Machine-learning estimates, not calculations

At the ML-estimated r²SCAN level, diffusion of Si-site Co via Si vacancies in 4H-SiC (+2 charge state) shows a migration barrier of 4.86 eV.

At the ML-estimated HSE06 level, an Y-on-Hf substitution neighboring an interstitial N atom in m-HfO₂ (remark: shallow levels aren't counted) shows a trap level Et − Ev (2−/4−) of 3.91 eV.

According to estimated HSE06, an As-on-Al substitution neighboring an Y-on-Al substitution in alpha-Al₂O₃ (remark: shallow levels aren't counted) has a trap level Et − Ev (2+/0) of 3.85 eV.

According to ML-predicted HSE06, Co hopping between interstitial positions in monoclinic ZrO₂ (+2 charge state) has a migration barrier of 3.11 eV.

At the ML-HSE06 level, an O-on-N substitution neighboring an interstitial Be atom in GaN shows an Eb for O_N (q = +1) + Beᵢ (q = +2) + 2 e⁻ -> (O_N-Beᵢ) (q = +1) (positive = bound) of 0.04 eV.